A fitted model's guesses for real and hypothetical materials:

Calculations on amorphous SiO2/HfO2 with an oxide layer of 50% Tc and 50% Sc with ML-r2SCAN (remark: a learned potential made the glass; this method failed a lab check; the HfO2 is largely crystalline) yield a threshold voltage shift of -0.208 V.
With ML-r2SCAN, we obtain for a-SiO2/(Ga,Pa)Ox/a-HfO2 (Ga:Pa = 50:50 in the interlayer) (remark: a learned potential made the glass; this method failed a lab check; the HfO2 is largely crystalline) a threshold voltage shift of -0.034 V.
With ML-r2SCAN, we obtain for SiO2/HfO2 (amorphous, dipole layer: Tb oxide) (remark: a learned potential made the glass; this method failed a lab check; the HfO2 is largely crystalline) a threshold voltage shift of -0.410 V.
Calculations on amorphous SiO2/HfO2 with an oxide layer of 75% Gd and 25% Lu with ML-r2SCAN (remark: a learned potential made the glass; this method failed a lab check; the HfO2 is largely crystalline) yield a threshold voltage shift of -0.395 V.
With ML-r2SCAN, we obtain for a-SiO2/(Ho,Nb)Ox/a-HfO2 (Ho:Nb = 75:25 in the interlayer) (remark: a learned potential made the glass; this method failed a lab check; the HfO2 is largely crystalline) a threshold voltage shift of -0.228 V.
With ML-r2SCAN, we obtain for SiO2/HfO2 (amorphous, dipole layer: Y oxide) (remark: a learned potential made the glass; this method failed a lab check; the HfO2 is largely crystalline) a threshold voltage shift of -0.389 V.
With ML-r2SCAN, we obtain for a-SiO2/(B,Y)Ox/a-HfO2 (B:Y = 75:25 in the interlayer) (remark: a learned potential made the glass; this method failed a lab check; the HfO2 is largely crystalline) a threshold voltage shift of -0.229 V.
Calculations on a-SiO2/(Li,Dy)Ox/a-HfO2 (Li:Dy = 75:25 in the interlayer) with ML-r2SCAN (remark: a learned potential made the glass; this method failed a lab check; the HfO2 is largely crystalline) yield a threshold voltage shift of -0.763 V.